ML-r²SCAN + SOC predicts that BeHSeF in R3m, rhombohedral has a SOC-corrected r2SCAN band gap of 3.39 eV.

ML-r²SCAN + SOC predicts that CuPt(CN)4 in Cmcm, orthorhombic has a SOC-corrected r2SCAN band gap of 1.67 eV.

ML-r²SCAN + SOC predicts that Li3Y3TiTe8 in R-3m, rhombohedral has a SOC-corrected r2SCAN band gap of 0.26 eV.

ML-r²SCAN + SOC predicts that SrSn3I8 in R-3m, rhombohedral has a SOC-corrected r2SCAN band gap of 2.02 eV.

ML-r²SCAN + SOC predicts that Si8H10C in P21/c, monoclinic has a SOC-corrected r2SCAN band gap of 2.74 eV.

ML-r²SCAN + SOC gives Ag2Al2TeSe3 in C2, monoclinic a SOC-corrected r2SCAN band gap of 1.67 eV.

ML-r²SCAN + SOC predicts that Li4Ba3Ge2N6 in C2/m has a SOC-corrected r2SCAN band gap of 2.35 eV.

ML-r²SCAN + SOC gives YGeO3 in Cc, monoclinic a SOC-corrected r2SCAN band gap of 3.46 eV.